Estimates from a network trained on simulations for materials that may not exist.

formula & space group & case & theory & remark & result \\
\hline
PdAuSe$_4$ (palladium gold selenide) & C2/m & - & ML-r²SCAN & - & intrinsic resistivity at 300 K 37 μΩ cm \\
Sr$_x$Ca$_{1-x}$SnO$_3$ (x = 0.5)/LaAl$_x$Sc$_{1-x}$O$_3$ (x = 0.5) interface on Sr$_{0.5}$Pb$_{0.5}$SnO$_3$(001) & - & - & an ML model of a dielectric-dependent hybrid+SOC & this method failed a lab check & valence-band offset (Sr$_{0.5}$Ca$_{0.5}$SnO$_3$ minus LaAl$_{0.5}$Sc$_{0.5}$O$_3$) -0.7 eV \\
Cl1 Cu1 Pb1 Se1 & P2$_1$/c & T = 300 K & ML-r2SCAN+rVV10 & - & phonon thermal conductivity of the isotopically pure crystal 0.7 W/m·K \\
CaAgAs & P4/nmm & - & ML-r²SCAN & - & shear modulus G 35 GPa \\